ML estimates (not calculations):

* single-layer WSSe (S side down)/HfSiS: ML-r²SCAN+rVV10 unrelaxed work of separation W_sep 0.29 J/m2
* single-layer WSi2N4/In(001): ML-r²SCAN+rVV10 unrelaxed work of separation W_sep 0.31 J/m2
* single-layer ZrNCl/ZrTe2: ML-r²SCAN+rVV10 unrelaxed work of separation W_sep 0.21 J/m2
* single-layer Sb2Te3/Ga(010): ML-r²SCAN+rVV10 unrelaxed work of separation W_sep 0.78 J/m2
* single-layer MoS2/Nb(110): ML-r²SCAN+rVV10 unrelaxed work of separation W_sep 2.29 J/m2
* monolayer PtS2 on TaS2: ML-r²SCAN+rVV10 unrelaxed work of separation W_sep 0.29 J/m2
* single-layer Sb2Te3/Pt3Sn(111): ML-r²SCAN+rVV10 unrelaxed work of separation W_sep 1.30 J/m2
* monolayer h-BN on NbS2: ML-r²SCAN+rVV10 unrelaxed work of separation W_sep 0.29 J/m2
* single-layer InSe/PtTe: ML-r²SCAN+rVV10 unrelaxed work of separation W_sep 0.31 J/m2
* monolayer PtSe2 on Ti(10-10): ML-r²SCAN+rVV10 unrelaxed work of separation W_sep 5.46 J/m2
* single-layer MoSe2/Fe(100): ML-r²SCAN+rVV10 unrelaxed work of separation W_sep 1.16 J/m2
* single-layer PdSe2/Al(111): ML-r²SCAN+rVV10 unrelaxed work of separation W_sep 2.28 J/m2
* single-layer GaS/ZrN(100): ML-r²SCAN+rVV10 unrelaxed work of separation W_sep 1.45 J/m2
* single-layer MoS2/Co(10-10): ML-r²SCAN+rVV10 unrelaxed work of separation W_sep 1.35 J/m2
* monolayer PbI2 on Ga(010): ML-r²SCAN+rVV10 unrelaxed work of separation W_sep 0.22 J/m2
* single-layer ZrNCl/Ag(111): ML-r²SCAN+rVV10 unrelaxed work of separation W_sep 0.42 J/m2